Calculated results with some random noise added

Formula & Space group & System & Method & E(-1/-2) - E_VBM [eV] \\
\hline
monoclinic HfO2 & P21/c & N on O's site next to Ti on Hf's site & approximate DFT-HSE06 & 4.01 \\